Neural-network predictions for real and hypothetical materials (not simulated directly)

Calculations on rhombohedral bismuth magnesium selenide Bi₂MgSe₄ (space group #166) (at T = 300 K) with ML-r2SCAN+rVV10 yield an isotopically pure lattice thermal conductivity of 1.98 W/(m K).
With ML-r²SCAN, we obtain for orthorhombic lead iron plutonium oxide Pb₂FePuO₈ (space group #65) (at T = 300 K) an isotopically pure lattice thermal conductivity of 8.1 W/(m K).
With ML-r2SCAN+rVV10, we obtain for hexagonal Na₆Li₃Tl₂CuSe₁₂ (space group #187) (at T = 300 K) an isotopically pure lattice thermal conductivity of 0.74 W/(m K).
With ML-r2SCAN+rVV10, we obtain for Zn3Cd12Bi2S19 (space group Cmcm) a mean lattice thermal conductivity with one isotope of each element at 300 K by the Boltzmann equation in r2SCAN of 1.41 W/(m K).
Calculations on orthorhombic CaSi₂O₅ (space group #55) (at T = 300 K) with ML-r²SCAN yield an isotopically pure lattice thermal conductivity of 16.0 W/(m K).
Calculations on triclinic iron titanium vanadium oxide FeTi₂VO₆ (space group #1) (at T = 300 K) with ML-r2SCAN+U yield an isotopically pure lattice thermal conductivity of 8.5 W/(m K).
With ML-r2SCAN+rVV10, we obtain for orthorhombic In₃Se₄Cl (space group #47) a mean lattice thermal conductivity with one isotope of each element at 300 K by the Boltzmann equation in r2SCAN of 1.80 W/(m K).
With ML-r²SCAN, we obtain for LiCu7P2S9 (space group P1) a mean lattice thermal conductivity with one isotope of each element at 300 K by the Boltzmann equation in r2SCAN of 2.25 W/(m K).
Calculations on tetragonal Al₃Ag₃Te₂Se₄ (space group #139) (at T = 300 K) with ML-r²SCAN yield an isotopically pure lattice thermal conductivity of 0.56 W/(m K).
With ML-r2SCAN+rVV10, we obtain for orthorhombic BeHgSeS (space group #38) (temperature: 300) a mean lattice thermal conductivity with one isotope of each element at 300 K by the Boltzmann equation in r2SCAN of 1.66 W/(m K).
Calculations on tetragonal sodium magnesium indium telluride NaMg₂InTe₄ (space group #121) (at T = 300 K) with ML-r²SCAN yield an isotopically pure lattice thermal conductivity of 2.48 W/(m K).
With ML-r²SCAN, we obtain for K2Mg2Si5Te13 (space group C2/m) (temperature: 300) a mean lattice thermal conductivity with one isotope of each element at 300 K by the Boltzmann equation in r2SCAN of 0.301 W/(m K).
Calculations on orthorhombic KV(HPO₃)₂ (space group #36) (at T = 300 K) with ML-r2SCAN+U yield an isotopically pure lattice thermal conductivity of 2.03 W/(m K).
With ML-r2SCAN+rVV10, we obtain for orthorhombic cadmium manganese telluride Cd₂MnTe₃ (space group #36) (at T = 300 K) an isotopically pure lattice thermal conductivity of 3.6 W/(m K).
Calculations on Nd2CoPtO6 (space group P21/c) (at 300 K) with ML-r2SCAN+U yield an isotopically pure lattice thermal conductivity of 5.8 W/(m K).
With ML-r²SCAN, we obtain for orthorhombic magnesium thorium oxide MgThO₃ (space group #62) (at T = 300 K) an isotopically pure lattice thermal conductivity of 4.3 W/(m K).
With ML-r²SCAN, we obtain for tetragonal LaGeBPbO₆ (space group #123) (at T = 300 K) an isotopically pure lattice thermal conductivity of 2.96 W/(m K).
Calculations on Ac2MgSiN4 (space group P3121) with ML-r²SCAN yield a mean lattice thermal conductivity with one isotope of each element at 300 K by the Boltzmann equation in r2SCAN of 3.5 W/(m K).
Calculations on monoclinic cesium tin arsenide CsSnAs (space group #12) (at T = 300 K) with ML-r²SCAN yield an isotopically pure lattice thermal conductivity of 1.41 W/(m K).
Calculations on monoclinic silver cadmium tin sulfide Ag₂CdSnS₄ (space group #5) with ML-r²SCAN yield a mean lattice thermal conductivity with one isotope of each element at 300 K by the Boltzmann equation in r2SCAN of 0.56 W/(m K).
Calculations on tetragonal cobalt aluminum selenide CoAl₂Se₄ (space group #85) (at T = 300 K) with ML-r²SCAN yield an isotopically pure lattice thermal conductivity of 7.0 W/(m K).
With ML-r²SCAN, we obtain for monoclinic BaB₆O₄N₄ (space group #15) (temperature: 300) a mean lattice thermal conductivity with one isotope of each element at 300 K by the Boltzmann equation in r2SCAN of 9.7 W/(m K).
With ML-r²SCAN, we obtain for rhombohedral Ba₉Ga₄Co₂Te₃O₁₅ (space group #160) (at T = 300 K) an isotopically pure lattice thermal conductivity of 1.24 W/(m K).
With ML-r2SCAN+rVV10, we obtain for rhombohedral CdInSbTe (space group #160) a mean lattice thermal conductivity with one isotope of each element at 300 K by the Boltzmann equation in r2SCAN of 5.7 W/(m K).